Estimates from a network trained on simulations for possibly hypothetical materials (not first-principles results)

Formula; Symmetry; Case; Functional; Result
Mn3CoAs2; #115; -; ML-r2SCAN meta-GGA; modulus of rigidity 47.3 GPa
Pt; #225; Te in dilute solid solution; ML-r2SCAN meta-GGA; enthalpy of solution from the pure element 0.65 eV